Calculated results with some random noise added

W (Im-3m), substitutional Ru on the W sublattice diffusing with a W vacancy, bcc | approximate r2SCAN | migration barrier (in all three dimensions): 1.74 eV